Machine-learning estimates, not calculations

Compound & Functional & Remark & Result \\
\hline
RuAl(110) on BN(0001) (layered boron nitride structure) & ML-estimated r²SCAN+rVV10 & this method failed its lab check & ideal work of separation (W_sep) 0.67 J m-2 \\
P-4m2 AlInP2(001) [zincblende (100)]/Pm-3m SrTiO3(110) interface & ML-estimated r²SCAN+rVV10 & - & separation work 0.78 J m-2 \\